Surrogate-model predictions

We ran ML-predicted HSE06 on Be on Al's site next to Hf on Al's site in α-Al2O3 (R-3c) and found that its binding energy of the complex (neutral pair from neutral constituents, positive = bound) is 6.43 eV.
When the (Te<sub>N</sub> + Ge<sub>Ga</sub>) complex in hexagonal GaN is calculated with surrogate HSE06, the binding energy of the complex (n-type limit, E<sub>F</sub> = E<sub>c</sub>, positive = bound) is -0.57 eV.
We ran estimated HSE06 on the (Y<sub>Zn</sub> + Sn<sub>Ga</sub>) complex in InGaZnO<sub>4</sub> (P2/m, No. 10) (an ordered alloy) and found that its binding energy of the complex (neutral pair from neutral constituents, positive = bound) is -0.29 eV.
When the (I<sub>Si</sub> + B<sub>Si</sub>) complex in diamond cubic Si is calculated with ML-predicted HSE06, the binding energy of the complex ((B<sub>Si</sub>-I<sub>Si</sub>)<sup>+</sup> formed from B<sub>Si</sub><sup>-</sup> + I<sub>Si</sub><sup>2+</sup>, positive = bound) is 0.99 eV.
We ran estimated HSE06 on the (Na<sub>i</sub> + Vac<sub>Ga</sub>) complex in zinc blende GaP and found that its binding energy of the complex ((Vac<sub>Ga</sub>-Na<sub>i</sub>)<sup>-</sup> formed from Vac<sub>Ga</sub><sup>2-</sup> + Na<sub>i</sub><sup>+</sup>, positive = bound) is 1.37 eV.
We ran ML-predicted r²SCAN on arsenic diffusing interstitially in bixbyite In<sub>2</sub>O<sub>3</sub> (Ia-3, No. 206) (q = -1) and found that its migration barrier is 1.55 eV.
When P on O's site next to Zn on La's site in hexagonal La2O3 (P-3m1) is calculated with ML-predicted HSE06 (remark: shallow levels aren't counted), the (0/2−) transition level below the conduction band is 2.37 eV.
When the (Be<sub>i</sub> + W<sub>Hf</sub>) complex in ferroelectric orthorhombic HfO<sub>2</sub> is calculated with ML-HSE06 (remark: shallow levels aren't counted), the (4+/3+) transition level above the valence band is 2.71 eV.
We ran ML-estimated HSE06 on Y on Zn's site next to a vacancy of Zn in ZnTe (F-43m) and found that its binding energy of the complex ((Y<sub>Zn</sub>-Vac<sub>Zn</sub>)<sup>0</sup> formed from Y<sub>Zn</sub><sup>+</sup> + Vac<sub>Zn</sub><sup>-</sup>, positive = bound) is 0.61 eV.
When the (Cu<sub>Zn</sub> + Cu<sub>Zn</sub>) complex in wurtzite ZnO is calculated with ML-predicted HSE06 (remark: shallow levels aren't counted), the (0/−) acceptor level below the conduction band is 0.03 eV.
We ran estimated HSE06 on B on Y's site next to Sr on Y's site in cubic Y2O3 (Ia-3) and found that its binding energy of the complex ((B<sub>Y</sub>-Sr<sub>Y</sub>)<sup>3-</sup> formed from B<sub>Y</sub><sup>2-</sup> + Sr<sub>Y</sub><sup>-</sup>, positive = bound) is -0.2 eV.
When the gold–vacancy pair moving on the silicon sublattice in fluorite-type CoSi<sub>2</sub> (Fm-3m, No. 225) is calculated with estimated r²SCAN, the migration barrier is 1.73 eV.
When the (Sc<sub>C</sub> + O<sub>Si</sub>) complex in 4H-SiC is calculated with ML-HSE06 (remark: shallow levels aren't counted), the (3+/2+) triple donor level above the valence band is 0.04 eV.
We ran surrogate r²SCAN on selenium diffusing interstitially in zinc blende InP (F-43m, No. 216) (q = +2) and found that its migration barrier is 1.34 eV.
We ran estimated r²SCAN on manganese diffusing interstitially in cuprite Cu<sub>2</sub>O (Pn-3m, No. 224) (q = +2) and found that its migration barrier is 0.4 eV.
When the hafnium–vacancy pair moving on the cadmium sublattice in zinc blende CdTe (F-43m, No. 216) (q = 0) is calculated with ML-r²SCAN, the migration barrier is 1.31 eV.
When a vanadium interstitial defect next to a hafnium dopant on a gallium site in monoclinic Ga<sub>2</sub>O<sub>3</sub> is calculated with surrogate HSE06, the binding energy of the complex (E<sub>F</sub> = E<sub>v</sub> + E<sub>g</sub>/2, positive = bound) is -0.84 eV.
We ran ML-predicted HSE06 on the (Sc<sub>Hf</sub> + P<sub>Hf</sub>) complex in HfZrO<sub>4</sub> (Pc, No. 7) (an ordered alloy) and found that its binding energy of the complex ((P<sub>Hf</sub>-Sc<sub>Hf</sub>)<sup>+</sup> formed from P<sub>Hf</sub><sup>+</sup> + Sc<sub>Hf</sub><sup>0</sup>, positive = bound) is 0.35 eV.
When a vanadium interstitial defect next to a vanadium interstitial defect in cubic diamond (C) is calculated with ML-predicted HSE06, the binding energy of the complex (neutral pair from neutral constituents, positive = bound) is 3.67 eV.
When the (K<sub>i</sub> + Vac<sub>Si</sub>) complex in low quartz (SiO<sub>2</sub>) is calculated with estimated HSE06, the binding energy of the complex ((Vac<sub>Si</sub>-K<sub>i</sub>)<sup>2-</sup> formed from Vac<sub>Si</sub><sup>3-</sup> + K<sub>i</sub><sup>+</sup>, positive = bound) is 5.12 eV.
When the (Cu<sub>i</sub> + La<sub>Be</sub>) complex in wurtzite BeO is calculated with surrogate HSE06, the binding energy of the complex (p-type limit, E<sub>F</sub> = E<sub>v</sub>, positive = bound) is -1.44 eV.
We ran ML-HSE06 on the (Cu<sub>i</sub> + Sr<sub>Zr</sub>) complex in baddeleyite (ZrO<sub>2</sub>) and found that its binding energy of the complex ((Sr<sub>Zr</sub>-Cu<sub>i</sub>)<sup>3-</sup> formed from Sr<sub>Zr</sub><sup>2-</sup> + Cu<sub>i</sub><sup>-</sup>, positive = bound) is 0.12 eV.
When the (In<sub>Si</sub> + Cd<sub>Zr</sub>) complex in zircon-type ZrSiO<sub>4</sub> is calculated with ML-HSE06 (remark: shallow levels aren't counted), the (+/0) donor level above the valence band is 0.29 eV.
We ran surrogate HSE06 on the (Li<sub>i</sub> + Vac<sub>N</sub>) complex in 2H-AlN (remark: shallow levels aren't counted) and found that its acceptor ionization energy (0/−) is 4.67 eV.
When rhenium diffusing interstitially in orthorhombic Si<sub>2</sub>N<sub>2</sub>O (Cmc2<sub>1</sub>, No. 36) (q = +2) is calculated with ML-HSE06, the migration barrier is 0.86 eV.
We ran estimated HSE06 on the (Zn<sub>W</sub> + Ti<sub>W</sub>) complex in 2H-WSe<sub>2</sub> and found that its binding energy of the complex ((Ti<sub>W</sub>-Zn<sub>W</sub>)<sup>3-</sup> formed from Ti<sub>W</sub><sup>-</sup> + Zn<sub>W</sub><sup>2-</sup>, positive = bound) is -0.57 eV.
We ran surrogate HSE06 on interstitial B next to interstitial Na in BN (F-43m) and found that its binding energy of the complex ((B<sub>i</sub>-Na<sub>i</sub>)<sup>2+</sup> formed from B<sub>i</sub><sup>+</sup> + Na<sub>i</sub><sup>+</sup>, positive = bound) is -0.59 eV.
We ran ML-estimated HSE06 on the (Cu<sub>i</sub> + Si<sub>Zn</sub>) complex in zinc blende ZnSe (F-43m, No. 216) (remark: shallow levels aren't counted) and found that its (3+/+) transition level above the valence band is 1.23 eV.
When B on Si's site next to Cd on Si's site in HfSiO4 (I41/amd) is calculated with ML-estimated HSE06 (remark: shallow levels aren't counted), the (2+/+) double donor level above the valence band is 0.08 eV.
When the (Co<sub>i</sub> + Vac<sub>O</sub>) complex in cubic Sc<sub>2</sub>O<sub>3</sub> (Ia-3, No. 206) is calculated with ML-HSE06 (remark: shallow levels aren't counted), the acceptor ionization energy (0/−) is 5.15 eV.
We ran surrogate HSE06 on the (Cu<sub>i</sub> + As<sub>O</sub>) complex in MgO (Fm-3m, No. 225) and found that its binding energy of the complex ((As<sub>O</sub>-Cu<sub>i</sub>)<sup>5+</sup> formed from As<sub>O</sub><sup>3+</sup> + Cu<sub>i</sub><sup>2+</sup>, positive = bound) is -1.3 eV.
We ran estimated HSE06 on the (O<sub>i</sub> + N<sub>i</sub>) complex in ZB GaAs and found that its binding energy of the complex (E<sub>F</sub> = E<sub>v</sub> + E<sub>g</sub>/2, positive = bound) is 0.66 eV.